Estimated by a model fitted to DFT

When Co₂FeAl(111)/TiGe₂(010) is calculated with ML-r2SCAN+rVV10, the work of separation is 3.52 J m-2. When Cr₃C₂(001)/PtSb(101̄0) is calculated with ML-r2SCAN+rVV10, the work of separation is 2.49 J m-2. We ran ML-r2SCAN+rVV10 on Ag(001) on YOF(0001) (rhombohedral oxyfluoride structure) (remark: this method failed a lab check: a work of adhesion's change between two substrates) and found that its work of separation is 0.46 J m-2. We ran ML-r2SCAN+rVV10 on Pt₆Si₅(001)/Ni₃Sn₄(201̄) and found that its work of separation is 2.55 J m-2. We ran ML-r2SCAN+rVV10 on LaN(100)/BaCO₃(101) and found that its work of separation is 0.69 J m-2. We ran ML-r2SCAN+rVV10 on Ti₅Si₄(100)/ZrTe(112̄0) and found that its work of separation is 2.38 J m-2. We ran ML-r2SCAN+rVV10 on LaTe(100)/HfSi₂(010) and found that its work of separation is 1.91 J m-2. When CuAl(001)/hexagonal BN(0001) is calculated with ML-r2SCAN+rVV10 (remark: this method failed a lab check: work of separation), the work of separation is 0.49 J m-2. When rhombohedral InSe(0001)/CrI₃(0001) is calculated with ML-r2SCAN+rVV10, the work of separation is 0.26 J m-2. We ran ML-r2SCAN+rVV10 on Na₂S₅(011)/HoN(100) and found that its work of separation is 0.5 J m-2. When KI(100)/AgCl(100) is calculated with ML-r2SCAN+rVV10, the work of separation is 0.38 J m-2. We ran ML-r2SCAN+rVV10 on FePt(100)/Ta₂N(0001) and found that its work of separation is 6.11 J m-2. We ran ML-r2SCAN+rVV10 on cubic La(100)/ScS(100) and found that its work of separation is 1.66 J m-2. When Fm-3m Co2FeAl(111) on Pnnm OsP2(010) is calculated with ML-r2SCAN+rVV10 (remark: this method failed a lab check: work of separation), the work of separation is 3.51 J m-2. We ran ML-r2SCAN+rVV10 on Cu₂SiS₃(010)/In₄Sn₃O₁₂(001) and found that its work of separation is 1.6 J m-2. When P42/mnm ZnF2(100) on F-43m CdSe(100) is calculated with ML-r2SCAN+rVV10, the work of separation is 0.37 J m-2.